Estimated by a model fitted to DFT

surrogate r2SCAN+rVV10 gives an orthorhombic ScSi (010)/Cu3Au-type VIr3 (111) junction a work of separation per unit area of 3.52 J/m2.
surrogate r2SCAN+rVV10 predicts that a cubic YMg (110)/hexagonal Ta4AlC3 (0001) junction has a work of separation per unit area of 3.1 J/m2.
surrogate r2SCAN+rVV10 gives Cd(0001) on TiSi2(010) (C54 structure) (remark: this method has passed no lab check, and failed one on pairs that react) an interface separation energy of 1.4 J/m2.
surrogate r2SCAN+rVV10 predicts that a hexagonal Sr (0001)/hexagonal ZnS (0001)B junction (remark: this method failed a lab check: work of separation) has a work of separation per unit area of 1.67 J/m2.
surrogate r2SCAN+rVV10 predicts that a tetragonal Sn (101)/face-centered cubic Au (100) junction has a work of separation per unit area of 1.91 J/m2.
surrogate r2SCAN+rVV10 predicts that an antifluorite Ir2P (110)/cubic Cu3TaSe4 (110) junction (remark: this method failed a lab check: work of separation) has a work of separation per unit area of 1.3 J/m2.
surrogate r2SCAN+rVV10 gives a tetragonal MnGa (001)/cubic LuRh2 (111) junction a work of separation per unit area of 4.13 J/m2.
surrogate r2SCAN+rVV10 gives Au(001) on RuO2(100) (rutile structure) (remark: this method has passed no lab check, and failed one on pairs that react) an interface separation energy of 1.01 J/m2.
surrogate r2SCAN+rVV10 predicts that a tetragonal V3B2 (201)/cubic PtSn2 (110) junction has a work of separation per unit area of 2.65 J/m2.
surrogate r2SCAN+rVV10 gives a cubic LiCl (100)/orthorhombic SrHfO3 (010) junction a work of separation per unit area of 0.74 J/m2.
surrogate r2SCAN+rVV10 predicts that a hexagonal Cr2AlC (10-10)/monoclinic NdSe2 (100) junction (remark: this method failed a lab check: work of separation) has a work of separation per unit area of 1.02 J/m2.
surrogate r2SCAN+rVV10 predicts that a monoclinic TiS3 (001)/rhombohedral RbSmO2 (10-14) junction has a work of separation per unit area of 0.67 J/m2.